Machine-learning estimates, not calculations

m-HfO2, beryllium at a hafnium site next to the hafnium vacancy by ML-HSE06 (remark: shallow levels aren't counted) -> energy of the -4/-5 transition above the valence band top 2.81 eV
monoclinic ZrO2, Si occupying one O site immediately neighbouring La occupying one Zr site by surrogate HSE06 -> binding energy (positive if they attract) (between neutral defects) 3.03 eV